Estimated by a model fitted to DFT

Crystal & Theory & Remark & Result \\
\hline
Fm-3m Pd(100) on P63/mmc Ti3Al(20-21) & surrogate r2SCAN+rVV10 & - & separation work 5.65 J m⁻² \\
Fd-3m LaPt2(111) on Fm-3m Au(100) & surrogate r2SCAN+rVV10 & - & separation work 2.84 J m⁻² \\
P-3m1 Co2AlSi2(0001) on I4/mmm VNi3(001) & surrogate r2SCAN+rVV10 & - & separation work 4.57 J m⁻² \\
P63/mmc LaSeF(10-12) on Pnma Sr2Sn(001) & surrogate r2SCAN+rVV10 & - & separation work 1.25 J m⁻² \\
film of Ni$_{3}$N(10-11) on YPO$_{4}$(100) & surrogate r2SCAN+rVV10 & this method failed a lab check: work of separation & separation work 1.07 J m⁻² \\
Pm-3m ScAl3(111) on P-6m2 WC(10-11) & surrogate r2SCAN+rVV10 & - & separation work 3.65 J m⁻² \\
R-3m NaLuS2(10-14) on F-43m AlAs(100) & surrogate r2SCAN+rVV10 & - & separation work 1.04 J m⁻² \\
film of HfN(100) on Pt(100) & surrogate r2SCAN+rVV10 & - & separation work 4.71 J m⁻² \\
Fd-3m LuIr2(111) on Im-3m Ra(110) & surrogate r2SCAN+rVV10 & - & separation work 2.42 J m⁻² \\
Fd-3m YRh2(100) on Pmmn Cu3Al(001) & surrogate r2SCAN+rVV10 & - & separation work 3.19 J m⁻² \\
film of tetragonal YSi$_{2}$(001) on InGaP$_{2}$(112) [zincblende (110)] & surrogate r2SCAN+rVV10 & this method failed a lab check: work of separation & separation work 0.94 J m⁻² \\
film of SrSn(001) on AgScSe$_{2}$(10-10) & surrogate r2SCAN+rVV10 & this method failed a lab check: work of separation & separation work 1.01 J m⁻² \\
film of RhSi(111) on hexagonal MoS$_{2}$(0001) & surrogate r2SCAN+rVV10 & this method failed a lab check: work of separation & separation work 1.27 J m⁻² \\
film of Sb(0001) on orthorhombic perovskite-type CaTiO$_{3}$(001) & surrogate r2SCAN+rVV10 & this method failed a lab check: a work of adhesion's change between two substrates & ideal work of separation (W$_{sep}$) 0.34 J m⁻² \\
film of TiB(001) on LaSn$_{3}$(100) & surrogate r2SCAN+rVV10 & - & separation work 2.75 J m⁻² \\
film of CrO$_{2}$(100) on ThCl$_{4}$(101) & surrogate r2SCAN+rVV10 & this method failed a lab check: work of separation & separation work 0.41 J m⁻² \\